PbGe2Te3 [P3m1], interstitial germanium (Ge_i) diffusion, path: the easiest by ML-r²SCAN on a learned potential's paths -> Em 0.52 eV
Ni27ZnSi26 (nickel zinc silicide) [Pm-3m], (111)-oriented surface by ML-r²SCAN -> E_surf 0.66 J/m2
TaSi2N4 [R3m] by ML-r²SCAN -> bulk resistivity at room temperature 44.6 μΩ cm
K2Li4O3 (potassium lithium oxide) [I4/mmm] by ML-r²SCAN -> mh 3.7 m_0